ML estimates (not first-principles results).

NaTa0.25Sb0.75O3/BiAl0.25Sc0.75O3 on SrTiO3(001) by an ML model of a dielectric-dependent hybrid + SOC (remark: this method failed a lab check) -> hole barrier from the first layer into the second -1.6 eV
BaTixGe1−xO3 (x = 0.5)/PbSnO3 heterojunction (substrate: La0.5Bi0.5InO3(001)) by an ML model of a dielectric-dependent hybrid + SOC (remark: this method failed a lab check) -> hole barrier from the first layer into the second -0.3 eV
NaNbO3/SrxCa1−xZrO3 (x = 0.5) heterojunction (substrate: LaScO3(001)) by an ML model of a dielectric-dependent hybrid + SOC (remark: this method failed a lab check) -> hole barrier from the first layer into the second 0.7 eV
NaNbO3/BaHf0.5Sn0.5O3 on SrTiO3(001) by an ML model of a dielectric-dependent hybrid + SOC (remark: this method failed a lab check) -> hole barrier from the first layer into the second 0.3 eV
β-(AlxGa1−x)2O3 (x = 0.125)/β-Al0.25In0.5Ga1.25O3 heterojunction (substrate: β-Al0.25Ga1.75O3(−201)) by an ML model of a dielectric-dependent hybrid + SOC (remark: this method failed a lab check) -> hole barrier from the first layer into the second -0.4 eV
β-Al0.75In0.5Ga0.75O3/β-Al1.25In0.5Ga0.25O3 on β-Ga2O3(−201) by an ML model of a dielectric-dependent hybrid + SOC (remark: this method failed a lab check) -> hole barrier from the first layer into the second 0.2 eV
KNbO3/PbHfxTi1−xO3 (x = 0.5) heterojunction (substrate: Sr0.5Pb0.5HfO3(001)) by an ML model of a dielectric-dependent hybrid + SOC (remark: this method failed a lab check) -> hole barrier from the first layer into the second -0.5 eV
β-(AlxGa1−x)2O3 (x = 0.75)/β-(AlxIn1−x)2O3 (x = 0.75) heterojunction (substrate: β-Al0.5Ga1.5O3(001)) by an ML model of a dielectric-dependent hybrid + SOC (remark: this method failed a lab check) -> hole barrier from the first layer into the second -0.1 eV
β-(InxGa1−x)2O3 (x = 0.125)/β-Al1.25In0.25Ga0.5O3 heterojunction (substrate: β-In0.25Ga1.75O3(−201)) by an ML model of a dielectric-dependent hybrid + SOC (remark: this method failed a lab check) -> hole barrier from the first layer into the second 0.2 eV
β-Ga2O3/β-Al0.25In0.5Ga1.25O3 heterojunction (substrate: β-Al0.75Ga1.25O3(001)) by an ML model of a dielectric-dependent hybrid + SOC (remark: this method failed a lab check) -> hole barrier from the first layer into the second -0.3 eV
La0.5Bi0.5Al0.75Sc0.25O3/BiAlO3 on Sr0.5Ca0.5HfO3(001) by an ML model of a dielectric-dependent hybrid + SOC (remark: this method failed a lab check) -> hole barrier from the first layer into the second -0.4 eV
BaZrO3/Sr0.5Pb0.5Zr0.25Hf0.75O3 on BaZrO3(001) by an ML model of a dielectric-dependent hybrid + SOC (remark: this method failed a lab check) -> hole barrier from the first layer into the second -0.9 eV
LaAlxSc1−xO3 (x = 0.5)/YScO3 heterojunction (substrate: NaTa0.75Nb0.25O3(001)) by an ML model of a dielectric-dependent hybrid + SOC (remark: this method failed a lab check) -> hole barrier from the first layer into the second -0.1 eV
BiScO3/BaSnO3 heterojunction (substrate: PrScO3(001)) by an ML model of a dielectric-dependent hybrid + SOC (remark: this method failed a lab check) -> hole barrier from the first layer into the second 1.4 eV
LaAlxSc1−xO3 (x = 0.5)/Ba0.5Sr0.5Hf0.25Ti0.75O3 heterojunction (substrate: KNbO3(001)) by an ML model of a dielectric-dependent hybrid + SOC (remark: this method failed a lab check) -> hole barrier from the first layer into the second -0.1 eV
BiInO3/YScxIn1−xO3 (x = 0.5) heterojunction (substrate: SrZrO3(001)) by an ML model of a dielectric-dependent hybrid + SOC (remark: this method failed a lab check) -> hole barrier from the first layer into the second 0.8 eV